Learned estimates of DFT results for known or invented materials (not calculations):

Crystal & Symmetry & Case & Theory & Result \\
\hline
Ba6Ag5Ge & Immm & (121) surface & ML-RPBE & E$_{ads}$ of OH (RPBE) -1.6 eV \\
(10$\bar{1}$1) rhombohedral Zr$_{6}$AlO surface & R$\bar{3}$ & - & ML-RPBE & RPBE adsorption energy of H -1.0 eV \\
(11$\bar{2}$) monoclinic Sc$_{4}$V$_{2}$Al$_{3}$C$_{3}$ surface & C2/c & - & an ML model of the study of adsorption in HSE06+D4 (starting from r2SCAN's structures) & OH adsorption energy (HSE06+D4) -2.6 eV \\
(11$\bar{2}$0) trigonal TaGaC surface & P3m1 & - & ML-RPBE & RPBE adsorption energy of H -0.6 eV \\
BaBe4O5 & Cmm2 & (010) surface & an ML model of the study of adsorption in HSE06 (starting from r2SCAN's structures) & hybrid-DFT (HSE06) adsorption energy for *F 0.5 eV \\
Ho3Al2 & P42/mnm & (110) surface & ML-RPBE & RPBE adsorption energy of H -0.9 eV \\
In4Sn2Bi & R-3m & (10-14) surface & ML-RPBE & RPBE adsorption energy of O 0.6 eV \\
(2$\bar{1}$0) triclinic Sc$_{2}$TiO$_{5}$ surface & P1 & - & an ML model of the study of adsorption in HSE06+D4 (starting from r2SCAN's structures) & F* adsorption energy ΔE$_{ads}$ (hybrid DFT, HSE06+D4) 0.8 eV \\
(010) orthorhombic Sc$_{2}$Pd$_{5}$Ga surface & Amm2 & - & ML-RPBE & RPBE adsorption energy of H -0.4 eV \\
(0001) hexagonal Ba$_{2}$Ac$_{2}$ScNi$_{4}$Ge$_{2}$ surface & P$\bar{6}$m2 & - & ML-DFT (r2SCAN) & E$_{ads}$ of NH$_{3}$ (r2SCAN) -0.7 eV \\
(11$\bar{2}$4) trigonal CuRhAsO$_{6}$ surface & P$\bar{3}$1c & - & ML-BEEF-vdW, on RPBE's structures & BEEF-vdW oxygen adsorption energy E$_{ads}$ 2.7 eV \\
(111) tetragonal Mn$_{4}$AlGaSn$_{2}$Ge$_{2}$ surface & P$\bar{4}$2m & - & ML-RPBE & RPBE adsorption energy of H -0.2 eV \\
(110) orthorhombic ZrSn surface & Pbcm & - & ML-BEEF-vdW, on RPBE's structures & BEEF-vdW hydrogen adsorption energy E$_{ads}$ -0.4 eV \\
(100) tetragonal BaLuTl$_{2}$ surface & P4/mmm & - & ML-RPBE & RPBE adsorption energy of N -1.1 eV \\
(01$\bar{1}$5) rhombohedral YCoB surface & R32 & - & ML-RPBE & RPBE adsorption energy of N -1.7 eV \\
(010) orthorhombic Sr$_{2}$PbGe$_{2}$ surface & Cmmm & - & ML-BEEF-vdW, on RPBE's structures & ΔE_OOH* (BEEF-vdW) 2.0 eV \\
OHg2 & P4/mmm & (100) surface & an ML model of the study of adsorption in HSE06+D4 (starting from r2SCAN's structures) & CO adsorption energy (HSE06+D4) -0.4 eV \\
(031) triclinic V$_{28}$Au$_{12}$Si$_{2}$C$_{21}$ surface & P$\bar{1}$ & - & ML-RPBE & RPBE adsorption energy of Cl -1.3 eV \\
CoPt3 & Pm-3m & (111) surface & ML-DFT (r2SCAN) & E$_{ads}$ of NH$_{3}$ (r2SCAN) -1.1 eV \\
SCu4Ag & F-43m & (111) surface & ML-RPBE & E$_{ads}$ of CO (RPBE) -0.7 eV \\
Pd2Ni3Ga & P-3m1 & (11-20) surface & an ML model of the study of adsorption in HSE06 (starting from r2SCAN's structures) & hybrid-DFT (HSE06) adsorption energy for *H -0.7 eV \\
(110) orthorhombic HfTa$_{3}$Si$_{2}$ surface & Fmm2 & - & ML-RPBE & RPBE adsorption energy of H -0.9 eV \\
(331) cubic ScPdAgAl surface & F$\bar{4}$3m & - & ML-DFT (r2SCAN) & r²SCAN ΔE$_{ads}$(N) -1.8 eV \\
(11$\bar{2}$2) hexagonal YPt$_{2}$P$_{3}$ surface & P6/mmm & - & ML-DFT (r2SCAN) & r²SCAN ΔE$_{ads}$(O) -0.8 eV \\